Machine-learning estimates, not calculations

ML-predicted HSE06 run on polar orthorhombic HfO2 (space group Pca2_1, No. 29), complex formed by a scandium atom occupying a hafnium lattice site and a potassium atom occupying a hafnium lattice site finished: binding energy for K_Hf^{-1} + Sc_Hf^{-1} -> (K_Hf–Sc_Hf)^{-2} (positive means attraction) = 0.33 eV
surrogate HSE06 run on hexagonal GeO2, complex formed by a nitrogen atom occupying an oxygen lattice site and a carbon atom occupying a germanium lattice site finished: binding energy for C_Ge^{0} + N_O^{+2} -> (C_Ge–N_O)^{+2} (positive means attraction) = 2.06 eV
ML-estimated HSE06 run on monoclinic ZrO2 (space group P21/c), Se on O's site next to W on Zr's site finished: binding energy for Se_O^{-1} + W_Zr^{-1} -> (Se_O–W_Zr)^{-2} (positive means attraction) = 0.89 eV
ML-estimated HSE06 run on zinc-blende BN, complex formed by a boron vacancy and a fluorine atom occupying a nitrogen lattice site finished: binding energy for F_N^{+2} + V_B^{-2} -> (F_N–V_B)^{0} (positive means attraction) = 5.17 eV
surrogate HSE06 run on B1 MgO, complex formed by hydrogen in an interstitial position and a strontium atom occupying a magnesium lattice site finished: binding energy for Sr_Mg^{0} + H_i^{+1} -> (Sr_Mg–H_i)^{+1} (positive means attraction) = 0.21 eV
ML-predicted HSE06 run on ordered Hf0.5Zr0.5O2 (space group Pc, No. 7), complex formed by a tungsten atom occupying a hafnium lattice site and an aluminum atom occupying a hafnium lattice site, ordered alloy finished: binding energy for Al_Hf^{-1} + W_Hf^{+1} -> (Al_Hf–W_Hf)^{0} (positive means attraction) = 0.37 eV
ML-HSE06 run on hexagonal La2O3 (space group P-3m1), Ga on La's site next to Ti on La's site finished: binding energy for neutral defects (positive means attraction) = 0.2 eV
ML-estimated HSE06 run on zinc-blende GaSb (space group F-43m), Be on Ga's site next to interstitial Na finished: binding energy for Be_Ga^{-1} + Na_i^{+1} -> (Be_Ga–Na_i)^{0} (positive means attraction) = 0.26 eV